At the ML-r2SCAN+U shifted to the HSE06 gap level, AuCuGa2V4O12 in Pc, no. 7 shows a direct absorption onset at α = 10 μm⁻¹ of 1.98 eV.